formula & space group & functional & remark & result \\
\hline
BiCa/amorphous HfO₂ & - & ML-DFT (r2SCAN) & a learned potential made the glass; this method failed a lab check & effective work function 3.41 eV \\
CdBa₇As₂P₁₄O₄₈ & No. 70 & ML-DFT (r2SCAN) & - & effective mass of electrons 6.8 mₑ \\
Ag(111) on ZnGa2O4(001) (spinel structure) & - & ML-r²SCAN+rVV10 & this method failed a lab check & reversible work per unit area to separate the interface into two free surfaces 0.95 J m⁻² \\
Mn₇Y₈SnO₂₄ & No. 2 & ML-r²SCANh & - & formation energy per atom -3.01 eV/atom \\
ScLuS₃ & No. 5 & ML-r²SCAN+rVV10 & - & effective mass of electrons 0.65 mₑ \\
Al₈H₁₈N₄O₆ & No. 14 & ML-r²SCAN+rVV10 & - & effective mass of electrons 0.94 mₑ \\
W₂Ti₃ & No. 136 & ML-r²SCAN+rVV10 & - & formation energy per atom 0.05 eV/atom \\
glassy Mg₀.₇₅Si₀.₂Sr₀.₀₅OxNy (N/(N+O) = 0.1) & - & ML-DFT (r2SCAN) & a learned potential made the glass & predicted energy gap including band tails 3.07 eV \\